Surrogate-model predictions

Crystal & Method & Remark & Work of separation [J/m2] \\
\hline
P3121 IrGe4(0001) on P63/mmc K3Sb(0001) & surrogate r²SCAN+rVV10 & this method failed a lab check: work of separation & 1.2 \\